* Al7Ga2 [P-31m]: ML-DFT (r2SCAN) formation energy 0.1 eV per atom
* N4TaTiY [Pbca]: ML-DFT (r2SCAN) formation energy -1.6 eV per atom